β-AlGa0.75In0.25O3/β-Al1.25In0.5Ga0.25O3 heterojunction on a (−201) β-Ga2O3 substrate; an ML model of a dielectric-dependent hybrid + spin-orbit coupling (remark: this method failed a lab check); hole barrier from the first layer into the second -0.17 eV
trigonal Sc5Nb5C4 in P-3m1, (10-16)-oriented surface; ML-DFT-r2SCAN; surface energy 1.73 J/m2
rhombohedral Pb2Y7Bi6CdTe24 in R3m, (0001)-oriented surface; ML-r2SCAN+rVV10; surface energy 0.15 J/m2
monoclinic CaFeSbO5 in C2/c, (110)-oriented surface; ML-DFT-r2SCAN; surface energy 1.17 J/m2
monoclinic As2H5N4Br in P2_1; ML-r2SCAN+rVV10; energy of formation -0.23 eV/atom
Ga2S3 in Cc; ML-DFT-HSE06; energy of formation -0.78 eV/atom
NaCa6GdF16 in P-6m2; ML-r2SCANh; static permittivity 9.4
monoclinic GdGa3O6 in Pc, (010)-oriented surface; ML-DFT-r2SCAN; ionization energy 6.47 eV